Estimated by a model fitted to DFT

[ML-estimated r2SCAN+rVV10] Pb(111) on SrF2(111) (fluorite structure) (remark: this method failed a lab check: a work of adhesion's change between two substrates): separation work = 0.2 J/m^2
[ML-estimated r2SCAN+rVV10] HfB2(10-11)/BaGeO3(001) interface (remark: this method failed a lab check: work of separation): ideal work of separation (W_sep) = 1.2 J/m^2
[ML-estimated r2SCAN+rVV10] Fm-3m Pd(111) on P-6m2 WC(10-10): ideal work of separation (W_sep) = 4.4 J/m^2
[ML-estimated r2SCAN+rVV10] ErAs(100)/PbTe(100) interface (remark: this method failed a lab check: work of separation): ideal work of separation (W_sep) = 0.6 J/m^2
[ML-estimated r2SCAN+rVV10] YPt2(110)/Rh(110) interface: ideal work of separation (W_sep) = 4.6 J/m^2
[ML-estimated r2SCAN+rVV10] Pt(111)/C-terminated Ti3AlC(001) stack (remark: this method has passed no lab check, and failed one on pairs that react): separation work = 4.7 J/m^2
[ML-estimated r2SCAN+rVV10] ThGe(100)/cubic GaN(100) interface (remark: this method failed a lab check: work of separation): ideal work of separation (W_sep) = 3.7 J/m^2
[ML-estimated r2SCAN+rVV10] VNi3(112)/TiAl3(112) interface: ideal work of separation (W_sep) = 4.3 J/m^2
[ML-estimated r2SCAN+rVV10] Ac(111)/PtSn(10-10) interface: ideal work of separation (W_sep) = 2.3 J/m^2
[ML-estimated r2SCAN+rVV10] SrPd5(10-10)/MnO2(101) interface (remark: this method failed a lab check: work of separation): ideal work of separation (W_sep) = 2.5 J/m^2
[ML-estimated r2SCAN+rVV10] VTc(110)/BaMg2As2(10-11) interface (remark: this method failed a lab check: work of separation): ideal work of separation (W_sep) = 1.5 J/m^2
[ML-estimated r2SCAN+rVV10] Imm2 Cu2SnTe3(101) on Fm-3m Ag(111): ideal work of separation (W_sep) = 1.1 J/m^2
[ML-estimated r2SCAN+rVV10] ZrTe3(001)/Nb2C(100) interface: ideal work of separation (W_sep) = 2.2 J/m^2
[ML-estimated r2SCAN+rVV10] Al(110)/cubic SrZrO3(100) interface (remark: this method failed a lab check: work of separation): ideal work of separation (W_sep) = 1.8 J/m^2
[ML-estimated r2SCAN+rVV10] TaTe2(20-1)/CaUO4(01-12) interface (remark: this method failed a lab check: work of separation): ideal work of separation (W_sep) = 0.4 J/m^2
[ML-estimated r2SCAN+rVV10] ZrN(100)/Na4OI2(001) interface (remark: this method failed a lab check: work of separation): ideal work of separation (W_sep) = 0.5 J/m^2